Estimates from a network trained on simulations for possibly hypothetical materials.

| compound | space group | case | method | remark | result |
|---|---|---|---|---|---|
| Nb5Se4 | I4/m | (210) surface | ML-DFT-r2SCAN | - | vacuum work function 3.80 eV |
| amorphous Ta75Zr14B11 oxynitride with 50% N | - | - | ML-DFT-r2SCAN | a learned potential made the glass | static relative permittivity 24.3 |
| PbSnO₃/K₀.₅Ag₀.₅NbO₃ heterostructure, strained to SrTiO₃ (001) | - | - | an ML model of a dielectric-dependent hybrid + spin-orbit coupling | this method failed a lab check | band offset VBM(PbSnO₃) − VBM(K₀.₅Ag₀.₅NbO₃) 0.10 eV |
| hafnium platinum silicide (Hf₃Pt₂Si₄) | #92 | - | ML-DFT-r2SCAN | - | formation energy -0.91 eV/atom |
| In₀.₅₆₂₅Ga₀.₄₃₇₅As₀.₆₂₅P₀.₃₇₅/AlSb heterostructure, strained to In₀.₅₆₂₅Ga₀.₄₃₇₅As (110) | - | - | ML-HSE06 + spin-orbit coupling | this method failed a lab check | band offset CBM(AlSb) − CBM(In₀.₅₆₂₅Ga₀.₄₃₇₅As₀.₆₂₅P₀.₃₇₅) 0.65 eV |
| cubic TbZn(110) on top of cubic Li₂Se(111), fit 4 | - | - | ML-r2SCAN+rVV10 with HSE06 band edges | this method failed a lab check; 4f levels left out | Schottky barrier to the conduction band 0.86 eV |
| trigonal Nd₂O₃(0001)/rhombohedral KLaO₂(0001) junction | - | - | ML-r2SCAN+rVV10 with HSE06 band edges | 4f levels left out | band offset VBM(Nd₂O₃) − VBM(KLaO₂) -3.86 eV |
| Ca₃GeO₂N₂ | #26 | - | ML-DFT-HSE06 | - | formation energy -1.72 eV/atom |
| titanium | #194 | dilute S impurity | ML-DFT-r2SCAN | - | heat of solution ΔH_sol from the pure element -1.33 eV |
| Ti-Pt-Sn compound TiPtSn | #216 | - | ML-HSEsol | - | static dielectric constant 22.1 |
| Sn₂GeO₆ | #62 | - | ML-r2SCAN+rVV10 | - | formation energy -1.89 eV/atom |
| KAlP₄O₁₂ | #12 | Al vacancy diffusion, ion charge: 2, path: the easiest | ML-r2SCAN on a learned potential's paths | - | barrier height for migration 2.22 eV |
| tetragonal Bi₂MgO₆(101)/orthorhombic BaSi₂O₅(100) junction, fit 2 | - | - | ML-r2SCAN+rVV10 with HSE06 band edges | - | band offset VBM(Bi₂MgO₆) − VBM(BaSi₂O₅) -0.07 eV |
| Pd on a Ga₂AsP(001) substrate | - | - | ML-DFT-r2SCAN | - | interfacial energy σ -1.48 J/m^2 |
| cesium potassium zinc antimonide (Cs₂K₂ZnSb₂) | #166 | - | ML-r2SCAN+rVV10 | - | average electron effective mass 0.29 m_0 |
| V-Mo compound V₃Mo₂ | #123 | - | ML-DFT-r2SCAN | - | formation energy -0.10 eV/atom |
| Ru(11-20)/1L-antimonene junction | - | - | ML-r2SCAN+rVV10 | - | unrelaxed W_sep 4.67 J/m^2 |
| C₁₅H₁₆INO | #2 | - | ML-r2SCAN+rVV10 | - | hole mass 7.7 m_0 |
| Ag₇Hg₂Br₈Cl | #99 | - | ML-r2SCAN+rVV10 | - | hole mass 1.12 m_0 |
| SrAl₂Si₆Se₁₁O₂ | #2 | - | ML-r2SCAN+rVV10 | - | modulus of rigidity 14.0 GPa |
| C2RuO6 | Pmn21 | - | ML-DFT-r2SCAN | - | estimated E_gap 0.48 eV |
| La₀.₅₇Si₀.₃₂Lu₀.₁₁O₁.₁₄₆N₀.₃₄₂ glass | - | - | ML-DFT-HSE06 | a learned potential made the glass | estimated bandgap energy with band tails included 4.04 eV |
| (ZrO₂)₀.₆₂(GeO₂)₀.₂₅(PbO)₀.₀₇(SiO₂)₀.₀₆ glass | - | - | ML-r2SCAN+rVV10 | a learned potential made the glass | ΔE_f -3.01 eV/atom |
| cubic RbI(100)/orthorhombic FeAs₂(101) junction | - | - | ML-r2SCAN+rVV10 with HSE06 band edges | - | band offset VBM(RbI) − VBM(FeAs₂) -1.84 eV |